Estimated by a model fitted to DFT

diamond-cubic Ge, complex of a Zn atom occupying a Ge site and interstitial O by ML-predicted HSE06 (remark: shallow levels aren't counted) -> -1/-2 thermodynamic level (from VBM) 0.1 eV
CuAu-I ordered InGaAs2, Ta_In-Y_Ga complex, an ordered alloy by ML-HSE06 -> binding energy (positive if they attract) (Ta_In(+2) + Y_Ga(0) → Ta_In–Y_Ga(+2)) 0.06 eV
zinc-blende AlAs, N at a site normally held by As as a nearest neighbour of a single Te atom replacing As by ML-HSE06 -> binding energy evaluated at mid-gap 0.13 eV
diamond (C), C_i defect and a single Zn atom replacing C on neighbouring sites by ML-predicted HSE06 (remark: shallow levels aren't counted) -> thermodynamic +1/0 level above the valence band 2.16 eV
wurtzite GaN, Zn replacing a Ga atom beside a Lu atom occupying a Ga site by ML-HSE06 -> binding energy associated with Lu_Ga(0) + Zn_Ga(0) → Lu_Ga–Zn_Ga(0) 0.11 eV
tetragonal rutile SnO2, F interstitial beside a Mg_Sn substitution by ML-HSE06 (remark: shallow levels aren't counted) -> energy of the -2/-3 transition below the conduction band bottom 0.57 eV
Hf0.5Zr0.5O2 in hafnia's polar orthorhombic form, with Hf and Zr in alternate (001) planes, Na_Hf substitutional defect and a single Mg atom replacing Zr on neighbouring sites by ML-predicted HSE06 (remark: shallow levels aren't counted) -> -2/-3 ionization level above the VBM 1.61 eV
low quartz (SiO2), nearest-neighbor pair of hafnium at a silicon site and boron replacing a silicon atom by estimated HSE06 (remark: shallow levels aren't counted) -> +1/0 charge-state transition energy above the VBM 0.33 eV
monoclinic HfO2, substitutional W on the Hf sublattice paired with a Na interstitial by surrogate HSE06 (remark: shallow levels aren't counted) -> transition level for +1/0 relative to the VBM 4.52 eV
wurtzite AlN, Sb on the Al site beside a Mn_Al substitution by ML-estimated HSE06 -> energy released by the reaction Mn_Al(-1) + Sb_Al(+1) → Mn_Al–Sb_Al(0) 0.84 eV
2H-WSe2, complex of substitutional P on the Se sublattice and Zr at a W site by ML-estimated HSE06 -> reaction energy gain for P_Se(-1) + Zr_W(-2) → P_Se–Zr_W(-3) -1.11 eV
tetragonal zirconia in P4₂/nmc, no. 137, interstitial vanadium diffusion, charge state 0 by ML-r2SCAN meta-GGA -> migration barrier 2.01 eV
β-Si3N4 in P63/m, As on N's site next to interstitial vanadium (V, which isn't a vacancy) by estimated HSE06 -> association energy for (As_N-vanadium_i)^0 from As_N^0 + vanadium_i^0 (energy released on pairing) 0.85 eV
alpha-Al2O3 in R-3c, Cl_O-Fe_Al complex by surrogate HSE06 (remark: shallow levels aren't counted) -> (+2/+1) level measured from the valence band maximum 0.74 eV
β-Ga2O3, complex of a La_Ga substitution and P in place of one Ga atom by surrogate HSE06 -> binding energy (Fermi level at the host's own trapped hole's level) 0.02 eV
anatase (TiO2), nearest-neighbor pair of Li replacing a Ti atom and Ga replacing a Ti atom by ML-predicted HSE06 -> binding energy (positive if they attract) (Ga_Ti(-1) + Li_Ti(-3) → Ga_Ti–Li_Ti(-4)) -0.19 eV
cubic Y2O3 in Ia-3, Se substituting for O directly beside one O atom in an interstitial position by ML-predicted HSE06 (remark: shallow levels aren't counted) -> (0/-2) level measured from the valence band maximum 2.7 eV
zinc-blende InP in F-43m, aluminum atom occupying an indium site paired with a molybdenum atom occupying an indium site by ML-HSE06 -> binding energy (positive if they attract) (Al_In(0) + Mo_In(0) → Al_In–Mo_In(0)) -0.02 eV
Ir in Fm-3m, Lu migration by the vacancy mechanism, fcc, on Ir's site, paired with a vacancy of Ir by ML-r2SCAN -> hopping barrier for long-range diffusion 2.67 eV
cuprite Cu2O, Li on Cu's site next to interstitial C by ML-predicted HSE06 (remark: shallow levels aren't counted) -> energy of the 0/-1 transition below the conduction band bottom 0.56 eV
4H-SiC, substitutional zinc on the carbon sublattice beside tin in place of one carbon atom by estimated HSE06 -> binding energy (positive if they attract) (Sn_C(0) + Zn_C(-1) → Sn_C–Zn_C(-1)) 0.49 eV
bixbyite In2O3, first-neighbour pair formed by C on the In sublattice and the Co_i defect by ML-HSE06 -> neutral binding energy 1.16 eV
BeO, interstitially diffusing Cr in the 0 charge state, wurtzite by ML-predicted HSE06 -> rate-limiting migration barrier 1.15 eV
InGaZnO4 in P2/m, Re on Ga's site next to Y on Zn's site, an ordered alloy by estimated HSE06 -> defect-pair binding energy for Re_Ga(+4) + Y_Zn(+1) → Re_Ga–Y_Zn(+5) -1.14 eV
GaP, +1 state of Co atom at an interstitial site, zinc-blende by ML-r2SCAN -> hopping barrier for long-range diffusion 0.64 eV
zinc-blende SiGe in F-43m, Lu on the Ge sublattice immediately neighbouring Ga at a site normally held by Si, an ordered alloy by ML-HSE06 -> fixed-charge binding energy (q = 0) 0.69 eV
BAs, interstitial Hf in the +2 charge state, zinc-blende by ML-estimated HSE06 -> migration barrier 2.42 eV
NiSi2 in Fm-3m, Ge migration by the vacancy mechanism, fluorite-type, on Ni's site, paired with a vacancy of Ni by ML-r2SCAN -> kinetic barrier to long-range diffusion 3.35 eV
2H-WS2 in P63/mmc, complex of substitutional rhenium on the tungsten sublattice and a missing tungsten atom by ML-estimated HSE06 (remark: shallow levels aren't counted) -> -2/-3 level, VBM-referenced 1.5 eV
TiC in Fm-3m, migration of interstitial fluorine, rock-salt by estimated r2SCAN -> long-range migration barrier 2.72 eV
2H-MoS2 in P63/mmc, Al on Mo's site next to Li on Mo's site by surrogate HSE06 (remark: shallow levels aren't counted) -> 0/-1 level relative to the VBM 0.11 eV
zinc-blende GaSb in F-43m, N_Sb substitution next to interstitial Ni by ML-predicted HSE06 -> binding energy associated with N_Sb(0) + Ni_i(0) → N_Sb–Ni_i(0) 0.26 eV